Estimates from a network trained on simulations for materials that may not exist.

In0.8125Ga0.1875As0.5P0.5/Zn0.4375Mg0.5625S0.1875Se0.8125 heterostructure, coherently strained to (001)-oriented InP by ML-HSE06 + spin-orbit coupling (remark: this method failed a lab check) -> CBO (second layer − the first layer) 0.77 eV
InAs1−xSbx (x = 0.3125)/HgxMg1−xS (x = 0.4375) heterostructure, coherently strained to (001)-oriented InP by ML-HSE06 + spin-orbit coupling (remark: this method failed a lab check) -> CBO (second layer − the first layer) 0.22 eV
GaAs0.5625P0.3125Sb0.125/ZnS1−xTex (x = 0.6875) heterostructure, coherently strained to (110)-oriented Ge by ML-HSE06 + spin-orbit coupling (remark: this method failed a lab check) -> CBO (second layer − the first layer) 0.27 eV
In0.625Al0.375As0.4375P0.5625/GaAs1−xSbx (x = 0.125) heterostructure, coherently strained to (110)-oriented GaAs by ML-HSE06 + spin-orbit coupling (remark: this method failed a lab check) -> CBO (second layer − the first layer) -0.11 eV
In0.125Al0.0625Ga0.8125As0.125Sb0.875/Al0.5Ga0.5As0.4375Sb0.5625 heterostructure, coherently strained to (001)-oriented Si0.75Ge0.25 by ML-HSE06 + spin-orbit coupling (remark: this method failed a lab check) -> CBO (second layer − the first layer) 0.08 eV
MgS1−xTex (x = 0.0625)/InxGa1−xAs (x = 0.1875) heterostructure, coherently strained to (110)-oriented GaAs by ML-HSE06 + spin-orbit coupling (remark: this method failed a lab check) -> CBO (second layer − the first layer) -0.68 eV
InxGa1−xP (x = 0.5)/InxGa1−xAs (x = 0.6875) heterostructure, coherently strained to (001)-oriented GaAs by ML-HSE06 + spin-orbit coupling (remark: this method failed a lab check) -> CBO (second layer − the first layer) -0.69 eV
InxAl1−xN (x = 0.0625)/InxGa1−xN (x = 0.0625) heterostructure, coherently strained to (0001)-oriented Al0.5Ga0.5N by ML-HSE06 + spin-orbit coupling (remark: this method failed a lab check) -> CBO (second layer − the first layer) -1.18 eV
Zn0.875Mg0.125Se0.9375Te0.0625/Hg0.0625Zn0.9375S0.5625Te0.4375 heterostructure, coherently strained to (001)-oriented ZnSe by ML-HSE06 + spin-orbit coupling (remark: this method failed a lab check) -> CBO (second layer − the first layer) 0.13 eV
InxGa1−xAs (x = 0.375)/Al0.6875Ga0.3125As0.5625P0.4375 heterostructure, coherently strained to (001)-oriented AlAs by ML-HSE06 + spin-orbit coupling (remark: this method failed a lab check) -> CBO (second layer − the first layer) 0.41 eV
Si1−xGex (x = 0.875)/Si1−xGex (x = 0.96875) heterostructure, coherently strained to (110)-oriented InP by ML-HSE06 + spin-orbit coupling (remark: this method failed a lab check) -> CBO (second layer − the first layer) -0.03 eV
In0.0625Ga0.9375As0.6875Sb0.3125/In0.625Ga0.375As0.625Sb0.375 on InP(001) by ML-HSE06 + spin-orbit coupling (remark: this method failed a lab check) -> CBO (second layer − the first layer) -0.17 eV
ZnSe/ZnxMg1−xSe (x = 0.875) heterostructure, coherently strained to (001)-oriented InP by ML-HSE06 + spin-orbit coupling (remark: this method failed a lab check) -> CBO (second layer − the first layer) 0.05 eV
AlP1−xSbx (x = 0.875)/In0.375Al0.1875Ga0.4375Sb heterostructure, coherently strained to (001)-oriented InAs by ML-HSE06 + spin-orbit coupling (remark: this method failed a lab check) -> CBO (second layer − the first layer) -0.20 eV
In0.1875Ga0.8125As0.6875Sb0.3125/AlAs1−xSbx (x = 0.125) heterostructure, coherently strained to (001)-oriented InP by ML-HSE06 + spin-orbit coupling (remark: this method failed a lab check) -> CBO (second layer − the first layer) 0.39 eV
InxGa1−xAs (x = 0.875)/In0.3125Ga0.6875As0.25Sb0.75 heterostructure, coherently strained to (110)-oriented Al0.5625Ga0.4375Sb by ML-HSE06 + spin-orbit coupling (remark: this method failed a lab check) -> CBO (second layer − the first layer) 0.61 eV
GaAs/Al0.6875Ga0.3125As0.875P0.125 heterostructure, coherently strained to (001)-oriented In0.4375Al0.5625As by ML-HSE06 + spin-orbit coupling (remark: this method failed a lab check) -> CBO (second layer − the first layer) 0.37 eV
AlSb/AlAs1−xSbx (x = 0.6875) heterostructure, coherently strained to (001)-oriented In0.875Al0.125As by ML-HSE06 + spin-orbit coupling (remark: this method failed a lab check) -> CBO (second layer − the first layer) -0.10 eV
Si1−xGex (x = 0.3125)/Cd0.125Mg0.875S0.4375Te0.5625 heterostructure, coherently strained to (110)-oriented GaAs by ML-HSE06 + spin-orbit coupling (remark: this method failed a lab check) -> CBO (second layer − the first layer) 0.32 eV
InAs/GaAs1−xSbx (x = 0.4375) heterostructure, coherently strained to (001)-oriented InAs by ML-HSE06 + spin-orbit coupling (remark: this method failed a lab check) -> CBO (second layer − the first layer) 0.40 eV
AlP1−xSbx (x = 0.375)/InxGa1−xP (x = 0.875) heterostructure, coherently strained to (001)-oriented GaAs by ML-HSE06 + spin-orbit coupling (remark: this method failed a lab check) -> CBO (second layer − the first layer) -0.13 eV
In0.875Al0.125As/In0.5Al0.5As0.75Sb0.25 on InP(001) by ML-HSE06 + spin-orbit coupling (remark: this method failed a lab check) -> CBO (second layer − the first layer) 0.58 eV
InxAl1−xN (x = 0.375)/AlxGa1−xN (x = 0.875) heterostructure, coherently strained to (10−10)-oriented Al0.5625Ga0.4375N by ML-HSE06 + spin-orbit coupling (remark: this method failed a lab check) -> CBO (second layer − the first layer) 1.46 eV
InxGa1−xAs (x = 0.4375)/Al0.375Ga0.625As0.6875Sb0.3125 heterostructure, coherently strained to (001)-oriented InP by ML-HSE06 + spin-orbit coupling (remark: this method failed a lab check) -> CBO (second layer − the first layer) 0.66 eV
In0.5625Ga0.4375As0.125P0.875/Al0.5625Ga0.4375As on Ge(110) by ML-HSE06 + spin-orbit coupling (remark: this method failed a lab check) -> CBO (second layer − the first layer) 0.26 eV
ZnxMg1−xSe (x = 0.5625)/AlxGa1−xAs (x = 0.6875) heterostructure, coherently strained to (001)-oriented GaAs by ML-HSE06 + spin-orbit coupling (remark: this method failed a lab check) -> CBO (second layer − the first layer) 0.20 eV
AlAs/Si0.84375Ge0.15625 on Cd0.625Mg0.375S(110) by ML-HSE06 + spin-orbit coupling (remark: this method failed a lab check) -> CBO (second layer − the first layer) -0.53 eV
InxGa1−xSb (x = 0.3125)/In0.4375Al0.5625As0.125Sb0.875 heterostructure, coherently strained to (001)-oriented GaSb by ML-HSE06 + spin-orbit coupling (remark: this method failed a lab check) -> CBO (second layer − the first layer) 0.46 eV
In0.9375Al0.0625As0.9375Sb0.0625/MgSe on InAs(110) by ML-HSE06 + spin-orbit coupling (remark: this method failed a lab check) -> CBO (second layer − the first layer) 1.12 eV
InAs/GaAs0.125Sb0.875 on InP(110) by ML-HSE06 + spin-orbit coupling (remark: this method failed a lab check) -> CBO (second layer − the first layer) 0.79 eV
GaAs1−xSbx (x = 0.625)/Al0.1875Ga0.8125As0.9375Sb0.0625 heterostructure, coherently strained to (001)-oriented In0.1875Ga0.8125As by ML-HSE06 + spin-orbit coupling (remark: this method failed a lab check) -> CBO (second layer − the first layer) -0.18 eV
Si1−xGex (x = 0.75)/Si1−xSnx (x = 0.125) heterostructure, coherently strained to (001)-oriented Si0.0625Ge0.9375 by ML-HSE06 + spin-orbit coupling (remark: this method failed a lab check) -> CBO (second layer − the first layer) -0.42 eV